rhombohedral ordered Hf₁.₅Ti₀.₅N(101̄7) in R3̄m was studied in ML-RPBE, where its adsorption energy of N by RPBE equals -2.98 eV.
Within ML-r2SCAN meta-GGA, melt-quenched amorphous Si₀.₈₅Al₀.₁₅OxNy (N/(N+O) = 0.19) (remark: a learned potential made the glass) is found to have a formation energy of -2.50 eV/atom.
Pna21 MgGeN2(010) on F-43m InSb(110) was studied in ML-r2SCAN+rVV10 (remark: this method failed a lab check), where its work of separation equals 0.81 J/m².
orthorhombic CsHSi₂O₅ in Pnma was studied in ML-r2SCAN meta-GGA, where its mean lattice thermal conductivity with one isotope of each element at 300 K by the Boltzmann equation in r2SCAN equals 1.33 W/(m K).